Estimated by a model fitted to DFT

Formula, Symmetry, Case, Functional, Result
HfO2, Pca21, "Cu_Hf-V_Hf pair, q = -6, polar orthorhombic", ML-r2SCAN, migration barrier 2.28 eV
ZrO2, -, "Si on the O site paired with a O vacancy [-2], tetragonal", estimated HSE06, kinetic barrier to long-range diffusion 3.16 eV
TiO2, -, "+3 state of interstitial Cu atoms, anatase", ML-estimated r2SCAN, migration barrier 1.15 eV
4H-SiC, -, Cr_C + V_C complex [+3], surrogate r2SCAN, diffusion barrier 5.75 eV